Estimated by a model fitted to DFT

With ML-predicted HSE06, we obtain for Se on As's site next to Sn on Ga's site in zinc-blende GaAs a binding energy (positive if they attract) (between neutral defects) of 0.16 eV.

Calculations on an extra Na atom between lattice sites and a vacant Zr site side by side in Hf0.5Zr0.5O2 in hafnia's polar orthorhombic form, with Hf and Zr in alternate (001) planes with ML-HSE06 yield a binding energy (attraction positive) for v_Zr(-2) + Na_i(+1) → v_Zr–Na_i(-1) of 2.28 eV.

With estimated HSE06, we obtain for Sr on Ga's site next to interstitial Fe in cubic GaSb (remark: shallow levels aren't counted) a thermodynamic charge transition level (0/-1) from the valence band of 0.5 eV.

Calculations on a nearest-neighbor pair of interstitial H and a Sn_Si substitution in beta-Si3N4 (space group P63/m) with surrogate HSE06 (remark: shallow levels aren't counted) yield a location of ε(-1/-3) above the valence band edge of 5.14 eV.

Calculations on a nearest-neighbor pair of a cobalt interstitial and a missing aluminum atom in rhombohedral LaAlO3 with ML-HSE06 (remark: shallow levels aren't counted) yield a -1/-2 thermodynamic level (from VBM) of 3.42 eV.

Calculations on a nearest-neighbor pair of a missing sulfur atom and selenium substituting for sulfur in 2H-WS2 (space group P63/mmc) with ML-estimated HSE06 (remark: shallow levels aren't counted) yield a transition level for 0/-1 relative to the VBM of 1.05 eV.

With ML-HSE06, we obtain for Na substituting for Hf next to a Ta atom occupying a Hf site in ferroelectric orthorhombic HfO2 (remark: shallow levels aren't counted) a position of the -5/-6 level above the VBM of 5.74 eV.

With estimated HSE06, we obtain for S on N's site next to Ta on Al's site in 2H-AlN a stabilization energy of the pair in S_N(+1) + Ta_Al(+2) → S_N–Ta_Al(+3) of -1.29 eV.

Calculations on Pt on Si's site next to interstitial Co in diamond cubic Si with ML-estimated HSE06 (remark: shallow levels aren't counted) yield a location of ε(+1/0) above the valence band edge of 0.48 eV.

Calculations on the nearest-neighbour configuration of Sr occupying one Ga site and In on the Ga sublattice in wurtzite GaN with ML-estimated HSE06 (remark: shallow levels aren't counted) yield a transition level below conduction band (0/-1) of 2.51 eV.

With ML-predicted HSE06, we obtain for Cd on Zn's site next to W on In's site in crystalline InGaZnO4, with Ga and Zn ordered in rows a Fermi-level-dependent binding energy at mid-gap of 0.1 eV.

Calculations on interstitial hydrogen beside a zinc atom occupying a boron site in zinc-blende BAs with ML-estimated HSE06 (remark: shallow levels aren't counted) yield a ε(0/-2) above the valence band maximum of 1.59 eV.

With ML-estimated HSE06, we obtain for the nearest-neighbour configuration of an extra Cu atom between lattice sites and one N atom in place of a host O atom in MgO (space group Fm-3m) (remark: shallow levels aren't counted) a CBM-referenced depth of ε(+1/0) of 3.36 eV.

With ML-predicted r2SCAN, we obtain for fluorine migration by the vacancy mechanism in SrTiO3 (space group I4/mcm) (tetragonal, on O's site, paired with a vacancy of O, charge +3) a kinetic barrier to long-range diffusion of 0.67 eV.

With ML-estimated r2SCAN, we obtain for P migration by the interstitial mechanism in CdTe (space group F-43m) (zinc-blende, charge +3) a migration barrier of 0.96 eV.

With ML-predicted HSE06, we obtain for substitutional Zn on the Ge site with the K_i defect as its nearest neighbour in diamond-cubic Ge (space group Fd-3m) a binding energy of the neutral pair of 1.46 eV.

Calculations on a complex of F on the O site and an extra, interstitial O atom in alpha-quartz SiO2 (space group P3221) with ML-predicted HSE06 (remark: shallow levels aren't counted) yield a 0/-1 charge-state transition energy above the VBM of 2.4 eV.

Calculations on a complex of a Ga atom occupying an Al site and a S_O substitution in alpha-Al2O3 (space group R-3c) with ML-predicted HSE06 yield a binding energy (positive if they attract) (Fermi level at the valence band's top) of 0.3 eV.

With ML-predicted HSE06, we obtain for the S_C-S_C complex in 3C-SiC (space group F-43m) (remark: shallow levels aren't counted) a +4/+3 level relative to the VBM of 1.68 eV.

Calculations on Re substituting for Ga as a nearest neighbour of Mg occupying one In site in In0.5Ga0.5As, with In and Ga in alternate (001) planes (the real alloy is mostly random) with ML-HSE06 yield a binding energy of the complex formed via Mg_In(-1) + Re_Ga(+2) → Mg_In–Re_Ga(+1) of 0.48 eV.

Calculations on a complex of the Zr-on-B substitution and Mn at an interstitial site at nearest-neighbour separation in cubic BN with ML-estimated HSE06 (remark: shallow levels aren't counted) yield a location of ε(+4/+3) above the valence band edge of 0.02 eV.

Calculations on Cu on Mo's site next to W on Mo's site in 2H-MoS2 (space group P63/mmc) with ML-estimated HSE06 yield a binding energy when E_F lies at mid-gap of -0.05 eV.

Calculations on Ag on Hf's site next to C on Hf's site in hafnon, HfSiO4 with ML-predicted HSE06 (remark: shallow levels aren't counted) yield a depth of the -3/-5 level below the CBM of 1.61 eV.

Calculations on the W vacancy adjacent to Te at a site normally held by Se in 2H-WSe2 (space group P63/mmc) with ML-HSE06 yield a binding energy (positive if they attract) (Te_Se(0) + v_W(0) → Te_Se–v_W(0)) of 0.62 eV.

Calculations on an interstitial O atom and Mg substituting for C side by side in diamond (C) with ML-predicted HSE06 (remark: shallow levels aren't counted) yield a transition level below conduction band (-1/-2) of 1.09 eV.

Calculations on a complex of W at a site normally held by Ca and Zn on the Ca sublattice at nearest-neighbour separation in fluorite CaF2 with ML-predicted HSE06 yield a binding energy (positive if they attract) (Fermi level at the conduction band's bottom) of -0.3 eV.

With ML-estimated HSE06, we obtain for a nearest-neighbor pair of a C atom at an interstitial site and Ni on the Zn site in zinc-blende ZnS (remark: shallow levels aren't counted) a ε(+2/+1) − E_V of 0.77 eV.

Calculations on a single Be interstitial with O at a site normally held by Si as its nearest neighbour in SiGe, ordered as zinc blende (the real alloy is random) with ML-estimated HSE06 yield a binding energy of the neutral pair of 1.74 eV.

Calculations on substitutional S on the O site as a nearest neighbour of an interstitial Cu atom in wurtzite BeO with ML-HSE06 yield a binding energy with the Fermi level at the valence band's top of -1.67 eV.

Calculations on C(O) diffusing via V(O) with charge -2 in quartz-type GeO2 with ML-HSE06 yield a migration enthalpy of 3.56 eV.

Calculations on a single La atom replacing Ga and substitutional F on the O site on neighbouring sites in β-Ga2O3 with ML-HSE06 yield a fixed-charge binding energy (q = +1) of 0.25 eV.

With ML-predicted HSE06, we obtain for an In vacancy defect paired with the vanadium interstitial in InP (remark: shallow levels aren't counted) a (+/0) defect level above the top of the valence band of 0.09 eV.